Machine-learning estimates:

Formula & Space group & Case & Method & Remark & Result \\
\hline
La8V6Bi4O33 & P-1 & Bi on V's site, in the growth that favours it most & ML-r²SCAN with HSE06 band edges & further charges may be stable & midgap formation energy 1.5 eV \\
NbMo2Al & Fm-3m & (100) surface & ML-r²SCAN & - & E_surf 2.3 J m-2 \\
NaMgScSi2O7 & P21/m & - & ML-r²SCAN & - & static dielectric constant 9 \\
crystalline AlV on amorphous Al2O3 & - & - & ML-r²SCAN & a learned potential made the glass; this method failed a lab check & Φ_m,eff 3.8 eV \\